Machine-learning estimates for real and hypothetical materials

* FeCu4Ni3O8 (P63/mmc), Cu and Fe on each other's sites, charge: 0: ML-r²SCAN defect formation energy E$_{form}$ of a closely spaced antisite pair 0.70 eV
* Pt-Ga compound Pt$_3$Ga$_2$ (Cmcm), one gallium and one platinum atom with their lattice sites swapped, charge: 0: ML-r²SCAN defect formation energy E$_{form}$ of a closely spaced antisite pair 1.44 eV
* Zn6PS2 (C2/m), P and S on each other's sites, charge: 0: ML-r²SCAN defect formation energy E$_{form}$ of a closely spaced antisite pair -0.10 eV
* Ca-Pd-Zn-Sn compound CaPdZnSn$_2$ (P4/nmm), one palladium and one zinc atom with their lattice sites swapped, charge: 0: ML-r²SCAN defect formation energy E$_{form}$ of a closely spaced antisite pair 0.39 eV
* tin telluride SnTe (Pnma), one tin and one tellurium atom with their lattice sites swapped, charge: 0: ML-r2SCAN+rVV10 defect formation energy E$_{form}$ of a closely spaced antisite pair 1.93 eV
* Y-Al compound YAl$_2$ (I4/mmm), one aluminum and one yttrium atom with their lattice sites swapped, charge: 0: ML-r²SCAN defect formation energy E$_{form}$ of a closely spaced antisite pair 2.88 eV
* S$_2$O$_6$I$_2$F$_2$ (P2$_1$2$_1$2$_1$), one oxygen and one iodine atom with their lattice sites swapped, charge: 0: ML-r²SCAN defect formation energy E$_{form}$ of a closely spaced antisite pair 1.54 eV
* cobalt germanide CoGe (P6/mmm), one cobalt and one germanium atom with their lattice sites swapped, charge: 0: ML-r²SCAN defect formation energy E$_{form}$ of a closely spaced antisite pair 3.11 eV
* titanium aluminum zinc oxide Ti$_{11}$AlZn$_6$O$_{29}$ (C2/m), one titanium and one zinc atom with their lattice sites swapped, charge: 0: ML-r²SCAN defect formation energy E$_{form}$ of a closely spaced antisite pair -0.30 eV
* cadmium beryllium sulfide CdBeS$_2$ (P$\bar{4}$m2), one cadmium and one beryllium atom with their lattice sites swapped, charge: 0: ML-r2SCAN+rVV10 defect formation energy E$_{form}$ of a closely spaced antisite pair -0.18 eV
* tantalum iron silicide Ta$_4$Fe$_2$Si (Fd$\bar{3}$m), one iron and one tantalum atom with their lattice sites swapped, charge: 0: ML-r²SCAN defect formation energy E$_{form}$ of a closely spaced antisite pair 0.66 eV
* calcium praseodymium nitride CaPr$_5$N$_6$ (C2/m), one calcium and one praseodymium atom with their lattice sites swapped, charge: 0: ML-r²SCAN defect formation energy E$_{form}$ of a closely spaced antisite pair -0.13 eV
* ordered Sn$_{0.25}$Si$_{0.75}$O$_2$ (Immm), one silicon and one tin atom with their lattice sites swapped, charge: 0: ML-r²SCAN defect formation energy E$_{form}$ of a closely spaced antisite pair -0.20 eV
* Sm$_2$Hg$_9$As$_4$CO$_{21}$ (Pnma), one mercury and one arsenic atom with their lattice sites swapped, charge: 0: ML-r²SCAN defect formation energy E$_{form}$ of a closely spaced antisite pair 3.82 eV
* SrAlSbO5 (C2/c), Sb and Sr on each other's sites, charge: 0: ML-r²SCAN defect formation energy E$_{form}$ of a closely spaced antisite pair 4.95 eV
* manganese iron hafnium nitride MnFeHfN$_3$ (Pc), one iron and one manganese atom with their lattice sites swapped, charge: 0: ML-r²SCAN defect formation energy E$_{form}$ of a closely spaced antisite pair 0.12 eV